Machine-learning estimates, not calculations

Within surrogate r2SCAN+rVV10, SiC(100) (F-43m) deposited on tetragonal FeGa$_3$(001) is found to have a separation work of 4.17 J m-2.
Within surrogate r2SCAN+rVV10, hexagonal Ti$_2$AlC(0001) deposited on cubic CoAl(100) is found to have a separation work of 5.76 J m-2.
Within surrogate r2SCAN+rVV10, tetragonal SrNb$_4$O$_6$(001) deposited on monoclinic Ba$_2$ZnO$_3$(001) (remark: this method failed a lab check: work of separation) is found to have a separation work of 1.28 J m-2.
Within surrogate r2SCAN+rVV10, P63/mmc Ru(0001) on Pn-3m SiC2N4(100) (remark: this method failed a lab check: work of separation) is found to have a separation work of 1.15 J m-2.
Within surrogate r2SCAN+rVV10, cubic RuAl(110) deposited on rhombohedral TlBiS$_2$(10-14) (remark: this method failed a lab check: work of separation) is found to have a separation work of 1.91 J m-2.
Within surrogate r2SCAN+rVV10, γ′-Cu$_3$Al(100) deposited on 1:2 ordered perovskite Ba$_3$MgNb$_2$O$_9$(11-20) (remark: this method failed a lab check: work of separation) is found to have a separation work of 1.12 J m-2.
Within surrogate r2SCAN+rVV10, fcc Au(110) deposited on cubic RuAl(111) is found to have a separation work of 3.37 J m-2.
P4/mmm TiAl(101) on C2/m In2Ge2O7(010) was studied in surrogate r2SCAN+rVV10 (remark: this method failed a lab check: work of separation), where its separation work equals 2.26 J m-2.
CsCl-type NdZn(110) deposited on rhombohedral Sb$_2$TeSe$_2$(0001) was studied in surrogate r2SCAN+rVV10 (remark: this method failed a lab check: work of separation), where its separation work equals 1.57 J m-2.
Within surrogate r2SCAN+rVV10, hexagonal Ti(0001) deposited on hexagonal Y$_5$Ge$_3$(0001) is found to have a separation work of 2.89 J m-2.
Within surrogate r2SCAN+rVV10, trigonal ZrS$_2$(0001) deposited on rhombohedral MgPdF$_6$(0001) is found to have a separation work of 0.28 J m-2.
cubic YPt$_3$(100) deposited on orthorhombic PtSi(100) was studied in surrogate r2SCAN+rVV10, where its separation work equals 4.14 J m-2.
tetragonal BiOCl(001) deposited on orthorhombic AlInN$_2$(010) [wurtzite (10-10)] was studied in surrogate r2SCAN+rVV10, where its separation work equals 0.43 J m-2.
hexagonal LaGa$_2$(0001) deposited on cubic ZnS(100) was studied in surrogate r2SCAN+rVV10 (remark: this method failed a lab check: work of separation), where its separation work equals 1.91 J m-2.
emplectite BiCuS$_2$(100) deposited on α-GaGeTe(0001) was studied in surrogate r2SCAN+rVV10, where its separation work equals 0.32 J m-2.
Pnma SrSnO3(010) on P4/nmm LaCuOS(102) was studied in surrogate r2SCAN+rVV10, where its separation work equals 1.47 J m-2.
α-Ti$_2$Se(100) deposited on tetragonal Ti$_2$N(110) was studied in surrogate r2SCAN+rVV10, where its separation work equals 3.46 J m-2.
Within surrogate r2SCAN+rVV10, hexagonal Ru(0001) deposited on stannite Cu$_2$CdGeTe$_4$(103) (remark: this method failed a lab check: work of separation) is found to have a separation work of 2.45 J m-2.
Within surrogate r2SCAN+rVV10, tetragonal TaMoN(001) deposited on orthorhombic KAs(001) (remark: this method failed a lab check: work of separation) is found to have a separation work of 0.46 J m-2.
Pm-3m Ti3InN(100) on Pa-3 PdAs2(100) was studied in surrogate r2SCAN+rVV10, where its separation work equals 3.05 J m-2.
Within surrogate r2SCAN+rVV10, tetragonal Mo$_2$B(001) deposited on D022 NbGa$_3$(001) is found to have a separation work of 4.98 J m-2.
rock-salt HgPo(100) deposited on cubic MnO(100) was studied in surrogate r2SCAN+rVV10 (remark: this method failed a lab check: work of separation), where its separation work equals 0.88 J m-2.
FeB-type ZrGe(110) deposited on hexagonal GaN(11-20) was studied in surrogate r2SCAN+rVV10 (remark: this method failed a lab check: work of separation), where its separation work equals 1.82 J m-2.
Within surrogate r2SCAN+rVV10, CsCl-type PrHg(110) deposited on tetragonal Si$_3$Ge(112) [diamond structure (110)] (remark: this method failed a lab check: work of separation) is found to have a separation work of 2.37 J m-2.